Estimates, from a fitted model

# ML-estimated thermal conductivity λ [W/(cm K)]; ML-estimated volume per atom [Å³]; ML-estimated tensile modulus [GPa]; ML-estimated melting point [K]; ML-estimated bulk modulus [GPa]
CsBaF3: 0.015 23.5 42.0 1282 37
C7Ca2O7S2: 0.029 15.11 34.6 819 32
Ag3BiTeSe2: 0.0021 25.2 27.2 844 33
Eu6Si7S20: 0.015 23.4 55 1328 41
As2F18Rh2Zn: 0.015 12.90 39.9 595 26
SnInTe3 (space group No. 148): 0.0057 33.1 34.4 841 30
Y3DyBa4O10: 0.012 17.59 132 2186 100
HoSeF: 0.039 20.8 97 1900 71